- La6Sc2Si3GeS4 [I23], neutral S vacancy, S-rich: ML-hybrid DFT (HSE06) formation enthalpy 4.94 eV
- AsCa₄NSe [Cmcm], point defect Va_{As} (q = 0), at the As-rich extreme: ML-r²SCAN+rVV10 formation enthalpy 4.20 eV
- AgNb₃O₁₂Th₂ [C2/c], point defect Va_{Nb} (q = 0), at the Nb-rich extreme: ML-DFT (r2SCAN) formation enthalpy 12.54 eV
- Ni₂PdSi [Pnma], point defect Va_{Ni} (q = 0), at the Ni-rich extreme: ML-DFT (r2SCAN) formation enthalpy 1.09 eV
- CaCo₂Ga [R3̄m], point defect Va_{Co} (q = 0), at the Co-rich extreme: ML-DFT (r2SCAN) formation enthalpy 0.85 eV
- SrIr2SiAs [I4mm], neutral Ir vacancy, Ir-rich: ML-DFT (r2SCAN) formation enthalpy 1.46 eV
- Mg2WN3 [Cmc21], neutral N vacancy, N-rich: ML-DFT (r2SCAN) formation enthalpy 3.29 eV
- Al₅C₃N [P6₃/mmc], point defect Va_{C} (q = 0), at the C-rich extreme: ML-DFT (r2SCAN) formation enthalpy 3.26 eV
- RbSe₃Tl [Cmc2₁], point defect Va_{Rb} (q = 0), at the Rb-rich extreme: ML-r²SCAN+rVV10 formation enthalpy 3.48 eV
- Y4RuPt3 [P4/mmm], neutral Pt vacancy, Pt-rich: ML-DFT (r2SCAN) formation enthalpy 1.88 eV
- In2CdS4 [Fd-3m], neutral S vacancy, S-rich: ML-r²SCAN+rVV10 formation enthalpy 2.86 eV
- CdCuGeKO₄ [C2/c], point defect Va_{O} (q = 0), at the O-rich extreme: ML-DFT (r2SCAN) formation enthalpy 3.43 eV